Estimates, from a fitted model

Columns: ML-estimated Debye temperature [K]; ML-estimated average volume per atom [Å³]; ML-estimated elastic modulus [GPa]
SnSe1.95S0.05 180, 25.8, 46
TbAu2.97Ir0.03Al7 (space group R-3c) 331, 17.67, 150
HfFeP4 565, 14.81, 270
Si21Rb23FO3 193, 32.7, 24
Pd0.31Rh0.69 428, 14.07, 290
CsCuTe 174, 34.0, 41
YV6In6 (space group P6/mmm) 359, 18.40, 160
PNiSc (space group Pnma) 537, 14.03, 230